At the ML-r²SCAN level, Ag₃Ir₄Y₂Sb (space group Pmmm, #47) shows an imaginary dielectric function ε2(633 nm) of 21.